## InAs (space group P63mc), Te on the As site
ML-HSE results
remark: further charges may be stable
trap depth Ec − Et (+1/0): 0.00 eV